These calculated values have been blurred a little, so none is exact

| compound | system | theory | binding energy of the complex for (Sn_Hf-Zr_Hf)^{2-} from Sn_Hf^{2-} + Zr_Hf^{0} (positive if bound) [eV] |
|---|---|---|---|
| baddeleyite-type HfO2 | Zr_Hf–Sn_Hf | approximate HSE06 | -0.16 |